# Neural-network predictions for materials that may not exist (not simulated directly)

compound  symmetry  theory  static dielectric constant ε0
ScBiO4  P1, #1  ML-DFT (r2SCAN)  19.4
CaMgSe2  Fd-3m, #227  ML-r2SCAN+rVV10  13.6